## amorphous SiO2/HfO2 interface modified by an oxide layer of 75 at.% Zr and 25 at.% Ga on a cation basis
ML-r2SCAN results
remark: a learned potential made the glass; this method failed a lab check; the HfO2 is largely crystalline
threshold shift: -0.048 V

## amorphous Fe71Hf29 oxynitride with 23% N
ML-r²SCAN with HSE06's shift results
remark: a learned potential made the glass; this method failed a lab check
predicted Tauc gap: 3.36 eV

## Te-S-Ge-As glass (37 at.% S, 13 at.% Ge and 12 at.% As, balance Te)
ML-HSE06 results
remark: a learned potential made the glass
predicted gap without tail states: 1.82 eV

## orthorhombic Zr4GeP2 [Cmcm, No. 63]
ML-r2SCAN results
predicted band gap: 0.00 eV